formula & method & remark & work of separation [J/m²] \\
\hline
ScAlCO (01-12)/Sr$_2$Si (001) interface & ML-r2SCAN+rVV10 & this method failed a lab check & 1.06 \\
Sm (0001)/CuCrO$_2$ (1-102) interface & ML-r2SCAN+rVV10 & this method failed a lab check & 2.65 \\